The numbers that follow are not calculations or measurements: all are machine-learned estimates of what the specified method would give. Some random noise has been added.

Method: surrogate r2SCAN; property: segregation energy (minimum dopant energy over interface sites minus its energy within the semiconductor); structure: the Mn5Ge3/SiGe(110) heterointerface hosting substitutional Se on the Si site (remark: an idealized interface); value: about -2.3 eV.
For the interstitial-to-cluster binding energy for germanium containing one Mn atom in an interstitial position attached to the vacancy-centred As4V cluster (remark: all defects neutral), the surrogate HSE06 value is 2.4 eV.
In surrogate HSE06, the defect-defect binding energy associated with one N atom in an interstitial position as a nearest neighbour of the Sc interstitial in bulk hexagonal BN (remark: all defects neutral) is 4.58 eV.
The surrogate HSE06 value of the pair binding strength (energy by which the neutral pair lies below its separate neutral constituents) for a complex of the Cr_Ga substitutional defect and a single Si atom replacing O at nearest-neighbour separation in Ga2O3 is about -0.8 eV.
